1. Hf$_{4}$GePdO$_{12}$ in No. 58: ML-r2SCAN shifted to the HSE06 gap birefringence at long wavelengths 0.137
2. Sn$_{2}$Bi$_{2}$S$_{5}$ in No. 164: ML-r2SCAN+rVV10 shifted to the HSE06 gap birefringence at long wavelengths 0.29
3. Rb2MgBrF3 in Aea2: ML-r2SCAN shifted to the HSE06 gap birefringence at long wavelengths 0.0236
4. AgBiSSe in P63mc: ML-r2SCAN+rVV10 shifted to the HSE06 gap birefringence at long wavelengths 0.256